About these data: all values are estimated by a machine-learned model of the named method and are neither calculated nor measured. Some random noise has been added.

Within ML-estimated r2SCAN+rVV10, the relaxed work of separation for the Cu (111)-on-TiSi-terminated Ti5Si3 (10-11) interface carrying 7.4 H atoms per square nanometre (remark: this method has passed no lab check, and failed one on pairs that react) comes to 2.4 J/m2.
In the case of Cr (110) deposited over O at a dose of 1.2e15 cm^-2 on Sn-terminated Zr2SnC (0001) (remark: not checked against measurements), the work of separation (relaxed separated slabs minus the joined interface, per unit area, with the impurity on its preferred side) from ML-estimated r2SCAN meta-GGA is 0.58 J/m2.
If ML-estimated r2SCAN meta-GGA is used for rock salt-structured TaN (001) covered first with 3/4 ML of Cl and then with Ni (111) (remark: not checked against measurements), the resulting work of separation (relaxed, with the impurity staying on whichever surface gives the lower energy) is 1.61 J/m2.
In the case of an overlayer of Cu (001) on C-terminated WC (0001) with O at a coverage of 1/2 ML at the buried interface (remark: this method has passed no lab check, and failed one on pairs that react), the relaxed work of separation from ML-estimated r2SCAN+rVV10 is 2.30 J/m2.
We report the ML-estimated r2SCAN+rVV10 relaxed interfacial work of separation for the Ir (111)/MoB2 (10-14) interface after the addition of 2.9 atoms of N per square nanometre (remark: this method has passed no lab check, and failed one on pairs that react) as 3.5 J/m2.
